Estimated by a model fitted to DFT

Compound & Functional & Remark & Result \\
\hline
AgCoO₂(101̄0) (P6₃/mmc)/CuGaO₂(011̄2) (R3̄m) interface & ML-r²SCAN+rVV10 & - & interface separation energy 1.41 J/m2 \\
MnPt(101) (P4/mmm)/Ge₂As₂Te₅(0001) (P3̄m1) interface & ML-r²SCAN+rVV10 & this method failed a lab check: work of separation & interface separation energy 1.26 J/m2 \\
Ag₂ZnSiO₄(010) (Pc)/ZrO₂(100) (P4₂/nmc) interface & ML-r²SCAN+rVV10 & - & interface separation energy 1.85 J/m2 \\
VN(100) (Fm3̄m)/Pt₃Si(110) (C2/m) interface & ML-r²SCAN+rVV10 & - & interface separation energy 1.95 J/m2 \\
Fm-3m Au(100) on I4/mcm TiSb2(101) & ML-r²SCAN+rVV10 & - & interface separation energy 2.07 J/m2 \\
P42/n Zr3Si(110) on Fd-3m LaRh2(100) & ML-r²SCAN+rVV10 & - & interface separation energy 3.85 J/m2 \\
PaAs(100) (Fm3̄m)/CdS(110) (F4̄3m) interface & ML-r²SCAN+rVV10 & this method failed a lab check: work of separation & interface separation energy 1.17 J/m2 \\
Pnma PtGe(011) on P42/mbc PdSe(100) & ML-r²SCAN+rVV10 & this method failed a lab check: work of separation & interface separation energy 1.6 J/m2 \\
W(100) (Im3̄m)/Ta₂GaC(0001) (P6₃/mmc) interface & ML-r²SCAN+rVV10 & - & interface separation energy 5.62 J/m2 \\
P63/mmc Pr(0001) on P63/mmc Cr2AlC(0001) & ML-r²SCAN+rVV10 & - & interface separation energy 3.28 J/m2 \\
Ho(101̄0) (P6₃/mmc)/Li₂CeP₂(0001) (P3̄m1) interface & ML-r²SCAN+rVV10 & this method failed a lab check: work of separation & interface separation energy 1.64 J/m2 \\
ScAl₃(110) (Pm3̄m)/ZrTe₂(0001) (P3̄m1) interface & ML-r²SCAN+rVV10 & - & interface separation energy 0.94 J/m2 \\
Sn(100) on Ga2O3(0001) (corundum structure) & ML-r²SCAN+rVV10 & this method failed a lab check: a work of adhesion's change between two substrates & work of interfacial separation per unit area 0.8 J/m2 \\
CrB(111) (Cmcm)/ZnGeN₂(100) (Pna2₁) interface & ML-r²SCAN+rVV10 & this method failed a lab check: work of separation & interface separation energy 2.54 J/m2 \\
LaS(100) (Fm3̄m)/MnPd(101) (P4/mmm) interface & ML-r²SCAN+rVV10 & - & interface separation energy 1.86 J/m2 \\
TiRu(110) (Pm3̄m)/KAuO₂(011) (Pmmm) interface & ML-r²SCAN+rVV10 & this method failed a lab check: work of separation & interface separation energy 4.12 J/m2 \\